Surrogate-model predictions

{"compound": "wurtzite ZnO", "space_group": "P63mc", "system": "B on Zn's site next to interstitial vanadium (V, which isn't a vacancy)", "method": "surrogate HSE06 hybrid DFT", "complex binding energy for B_Zn^1+ + vanadium_i^3+ ⇌ (B_Zn-vanadium_i)^4+ (energy released on pairing) [eV]": -0.53}
{"compound": "GaN", "space_group": "P63mc", "system": "Zr migration by the vacancy mechanism, wurtzite, on Ga's site, paired with a vacancy of Ga, charge -2", "method": "estimated HSE06 hybrid DFT", "migration barrier [eV]": 2.44}
{"compound": "monoclinic hafnium oxide", "system": "migration of the C interstitial, charge state +2", "method": "ML-estimated r2SCAN meta-GGA", "migration barrier [eV]": 1.31}
{"compound": "AlN (aluminum nitride)", "system": "vacancy–Na complex (V_Al–Na_i)", "method": "ML-estimated HSE06 hybrid DFT", "remark": "shallow levels aren't counted", "trap depth E_c − E_t (0/1−) [eV]": 3.92}